Estimated by a model fitted to DFT

When orthorhombic LaRh(111)/cubic RbH(110) is calculated with estimated r²SCAN+rVV10 (remark: this method failed a lab check: work of separation), the work of interfacial separation is 0.86 J m⁻².
We ran estimated r²SCAN+rVV10 on R-3m Y2C(0001) on Pbcn W2C(101) and found that its work of interfacial separation is 3.34 J m⁻².
When B2 YAg(100)/orthorhombic Si$_2$CN$_4$(100) is calculated with estimated r²SCAN+rVV10 (remark: this method failed a lab check: work of separation), the work of interfacial separation is 2.32 J m⁻².
When cubic PbSe(111)/hexagonal AcCl$_3$(10$\bar{1}$0) is calculated with estimated r²SCAN+rVV10, the work of interfacial separation is 0.3 J m⁻².
When cubic LaS(100)/cubic AuZn(100) is calculated with estimated r²SCAN+rVV10, the work of interfacial separation is 1.66 J m⁻².
When hexagonal TiB$_2$(10$\bar{1}$2)/orthorhombic FeAl$_6$(100) is calculated with estimated r²SCAN+rVV10, the work of interfacial separation is 3.35 J m⁻².
We ran estimated r²SCAN+rVV10 on P63/mmc Ti3AlC2(0001) on P63mc PbI2(0001) (remark: this method failed a lab check: work of separation) and found that its work of interfacial separation is 1.42 J m⁻².
When Sc(0001) bonded to rock salt-structured KBr(110) is calculated with estimated r²SCAN+rVV10 (remark: this method failed a lab check: a work of adhesion's change between two substrates), the work of separation (WoS) is 0.64 J m⁻².
We ran estimated r²SCAN+rVV10 on orthorhombic Pt$_3$Ge$_2$(100)/cubic YMg(110) and found that its work of interfacial separation is 3.59 J m⁻².
We ran estimated r²SCAN+rVV10 on α-Pt$_2$Si(100)/fluorite-type PtIn$_2$(111) and found that its work of interfacial separation is 2.1 J m⁻².
When hexagonal Dy(10$\bar{1}$1)/cubic LaH$_2$(111) is calculated with estimated r²SCAN+rVV10, the work of interfacial separation is 1.57 J m⁻².
When tetragonal TaO$_2$(110)/cubic ScAs(100) is calculated with estimated r²SCAN+rVV10, the work of interfacial separation is 1.12 J m⁻².
We ran estimated r²SCAN+rVV10 on Al$_3$Sc(111) bonded to Al$_2$O$_3$(11$\bar{2}$0) (corundum type) (remark: this method failed a lab check: a work of adhesion's change between two substrates) and found that its work of separation (WoS) is 1.26 J m⁻².
When I4/mcm RbN3(001) on F-43m GaN(110) is calculated with estimated r²SCAN+rVV10, the work of interfacial separation is 0.83 J m⁻².
We ran estimated r²SCAN+rVV10 on tetragonal CdGeAs$_2$(101)/zircon-type HfSiO$_4$(100) and found that its work of interfacial separation is 0.51 J m⁻².
When tetragonal TiAl$_3$(001)/anti-ThCr2Si2-type Gd$_2$BiO$_2$(101) is calculated with estimated r²SCAN+rVV10, the work of interfacial separation is 1.75 J m⁻².